ML-r²SCAN predicts that CaSrO2 (space group R-3m) has a r2SCAN electronic dielectric constant of 3.49.

ML-r²SCAN with HSE06 band edges gives a C atom occupying a N lattice site (C_N) in beryllium silicon nitride (space group Pna2_1, orthorhombic) (remark: further charges may be stable) a (0/-) defect level above the top of the valence band of 2.13 eV.

ML-HSE gives an O-on-Ba antisite defect (O_Ba) in Tb2BaO4 (space group Cmcm, orthorhombic) (remark: further charges may be stable; 4f levels left out) a (+/0) defect level above the top of the valence band of 0.90 eV.

an ML model of the study of adsorption in HSE06+D4 (starting from r²SCAN's structures) gives the (101) facet of Be3B2O6 (space group Pnnm, orthorhombic) a HSE06-D4 adsorption energy of H2O of -1.06 eV.

ML-r²SCAN+rVV10 with HSE06 band edges gives Te on As's site in LaAs2 (space group P21/c) (remark: further charges may be stable) a (0/-) defect level above the top of the valence band of 0.28 eV.

ML-r²SCAN+rVV10 with HSE06 band edges predicts that a cubic Laves phase ScNi2(100)/cubic HgF2(111) Schottky contact (remark: this method failed a lab check) has an n-type Schottky barrier of -0.27 eV.

ML-r²SCAN+rVV10 predicts that Cd15Sc6La4Ba10Te40 (space group P2, monoclinic) has a predicted Eg of 1.07 eV.

ML-r²SCAN+rVV10 with HSE06 band edges predicts that a face-centered cubic Ag(111)/tetragonal Ga2AsP(100) [zincblende (110)] Schottky contact (remark: this method failed a lab check) has an n-type Schottky barrier of 1.15 eV.

ML-HSE gives ZnP3Br2 (space group I-42d) a predicted Eg of 3.05 eV.

ML-r²SCAN with HSE06 band edges predicts that the Si(001)/Mg2Er interface (remark: this method failed a lab check; 4f levels left out) has an n-type Schottky barrier of 0.11 eV.

ML-r²SCAN+rVV10 gives amorphous In–Bi–Te (34 at.% In, 25 at.% Bi and 41 at.% Te) (remark: a learned potential made the glass) an elastic modulus of 29.1 GPa.

ML-r²SCAN+rVV10 predicts that Ru(0001) on Al-ended AlB2(0001) (aluminium diboride structure) (remark: this method failed a lab check) has an ideal work of separation (W_sep) of 4.41 J/m2.

ML-r²SCAN predicts that Zn4AuCu2Pt (space group Pmm2, orthorhombic) has a free-carrier plasma frequency of 7.43 eV.

ML-r²SCAN predicts that amorphous Bi–S (44 at.% Bi and 56 at.% S) (remark: a learned potential made the glass) has a DC dielectric constant of 24.0.

ML-DD-RSH-CAM gives a Si-on-Ge antisite defect (Si_Ge) in BaGeSi3O9 (space group P-6c2, hexagonal) (remark: further charges may be stable) a (+/0) defect level above the top of the valence band of 1.84 eV.

ML-r²SCAN predicts that amorphous Co–Y–B (77 at.% Co, 14 at.% Y and 9 at.% B) (remark: a learned potential made the glass) has a dens. of 7.52 g/cm3.

ML-r²SCAN gives the a-Al2O3/crystalline Ru3W interface (remark: a learned potential made the glass; this method failed a lab check) an effective work function of 4.64 eV.

ML-r²SCAN predicts that Ca2TlK2F7 (space group I4/mmm, tetragonal) has a hole eff. mass of 3.6 mₑ.

ML-r²SCAN and r²SCAN+rVV10 predicts that Sn4Al4Ti3Ca6Se22 (space group P2_1/m, monoclinic) has an ε∞ of 8.9.

ML-r²SCAN predicts that amorphous Fe53P24W23 (remark: a learned potential made the glass) has an energy of formation from the elements of -0.02 eV per atom.

ML-r²SCAN predicts that the a-Al2O3/crystalline Hf3AlN4 interface (remark: a learned potential made the glass) has an unrelaxed W_sep of 1.60 J/m2.

ML-r²SCAN with HSE06 band edges predicts that Mg on Ca's site in Ca2BiVO6 (space group Cmc21) (remark: further charges may be stable) has a (+/0) defect level above the top of the valence band of 0.69 eV.

ML-HSEsol gives SnNa2Ge2Se2S5 (space group P1, triclinic) an εs of 8.9.

ML-HSE gives a B vacancy defect (Vac_B) in B4N (space group R-3m, rhombohedral) (remark: further charges may be stable) a (+/0) defect level above the top of the valence band of 0.44 eV.